This document contains no calculations or measurements, only machine-learned estimates of what each named method would give. Some random noise has been added.

The ML-estimated r2SCAN segregation energy (final minus initial energy as the dopant leaves the semiconductor interior for the best interface site) for Te on a host lattice site at an interface site in the amorphous In0.8Nb0.2O1.7/Si(001) stack (remark: an idealized interface; a learned potential made the glass) is about -2.4 eV.
This section concerns a single Co interstitial at the junction of Sr and Si(111) (remark: an idealized interface), whose segregation energy (energy change on moving the dopant from inside the semiconductor to its most stable interface site) in ML-estimated r2SCAN is -1.9 eV.
For the dopant segregation energy (positive if the dopant prefers the semiconductor interior to every interface site) of one As atom in place of a host Si atom at an interface site in the ErSi (CrB type)/SiGe(001) stack (remark: an idealized interface), ML-estimated r2SCAN yields -2.0 eV.
ML-estimated r2SCAN | substitutional Te at the boundary between Si(001) and a film of PtGe (remark: an idealized interface) | minimum segregation energy (interface minus semiconductor interior, at the most favourable site) | -1.69 eV
In this work, the interface segregation energy (referenced to the dopant inside the semiconductor, negative if the best interface site attracts it) for the Zr interstitial at an interface site in the Pt2Ge/Ge(111) stack (remark: an idealized interface) at the ML-estimated r2SCAN level is -3.2 eV.
The ML-estimated r2SCAN data give the dopant segregation energy for an interface between Sr5Si3 and SiGe(001) containing the Mo interstitial (remark: an idealized interface) as -1.2 eV.
The ML-estimated r2SCAN data give the segregation energy per dopant atom for C on a host lattice site in the interfacial region of HfRh3 (relaxed from COD 1537856)/Si(111) (remark: an idealized interface) as -0.38 eV.
